Estimated by a model fitted to DFT

tetragonal Mo2N(001) on a hexagonal WC(11-20) substrate by estimated r2SCAN+rVV10 -> work of separation 4 J/m²
hexagonal YGa2(0001) on a rhombohedral MoS2(0001) substrate by estimated r2SCAN+rVV10 (remark: this method failed a lab check: work of separation) -> work of separation 1.7 J/m²
cubic RhSi(100) on a cubic Au(100) substrate by estimated r2SCAN+rVV10 -> work of separation 2.4 J/m²
orthorhombic Cr3C(011) on a cubic Th(111) substrate by estimated r2SCAN+rVV10 -> work of separation 3.8 J/m²
cubic PrH2(110) on a tetragonal Y2BiO2(101) substrate by estimated r2SCAN+rVV10 -> work of separation 1.2 J/m²
orthorhombic Pt3Ge2(100) on a tetragonal TeO2(100) substrate by estimated r2SCAN+rVV10 (remark: this method failed a lab check: work of separation) -> work of separation 0.7 J/m²
cubic TiC(100) on a cubic KZnF3(100) substrate by estimated r2SCAN+rVV10 (remark: this method failed a lab check: work of separation) -> work of separation 1.2 J/m²
tetragonal Fe2B(101) on a tetragonal Ba2ZrS4(001) substrate by estimated r2SCAN+rVV10 (remark: this method failed a lab check: work of separation) -> work of separation 0.9 J/m²
P63/mmc ScTe(10-13) on P-3m1 ZrTe2(0001) by estimated r2SCAN+rVV10 -> work of separation 1.1 J/m²
hexagonal Mg(10-11) on an orthorhombic LaScO3(100) substrate by estimated r2SCAN+rVV10 (remark: this method failed a lab check: work of separation) -> work of separation 1 J/m²
orthorhombic WP2(010) on a cubic Si(100) substrate by estimated r2SCAN+rVV10 (remark: this method failed a lab check: work of separation) -> work of separation 1.5 J/m²
I4/mmm BaO2(001) on I-42m Cu2CdSnS4(001) by estimated r2SCAN+rVV10 -> work of separation 0.5 J/m²